In place of calculations or measurements, all entries below give a machine-learned model's estimate of what the named method would yield. Some random noise has been added.

Estimated HSE predicts the binding energy of the complex for neutral defects (positive means attraction) for a La-on-Ge substitution next to a La-on-Ge substitution in zinc-blende GeSi (#216, ordered alloy phase) to be 1.1 eV.
Estimated HSE pair binding energy (neutral pair from neutral constituents, positive = bound) for the Au_{Ge}–B_{Ge} center in Ge: 0.3 eV.
The estimated HSE functional places the pair binding energy (neutral defects, positive = bound) for the Nb_Ge–Li_i pair in zinc-blende Si0.5Ge0.5 (alloy in an ordered configuration) at 0.6 eV.
Question: For the calcium-aluminum pair (Ca_Ge–Alᵢ) in Ge, what is the binding energy (neutral pair from neutral constituents, positive means attraction) in estimated HSE? Answer: 2.4 eV.
We report the estimated HSE E_b (> 0 is attractive) for neutral pair from neutral constituents for a Coᵢ-Mn_Ge pair in zinc-blende SiGe (#216, ordered alloy) as 1.73 eV.
Estimated binding energy (positive if they attract) (between neutral defects) for a Zr–Re defect pair (Zr_Si–Re_Si) in zinc blende Si0.5Ge0.5 (alloy with ordered site occupancy) (estimated HSE): 0.7 eV.
Based on estimated HSE, the pair binding energy for neutral pair from neutral constituents (energy cost of separating the pair) for the platinum–silver complex (Pt$_\text{Ge}$–Ag$_\text{Si}$) in zinc blende GeSi (F-43m, alloy in an ordered configuration) is estimated at about 0.5 eV.
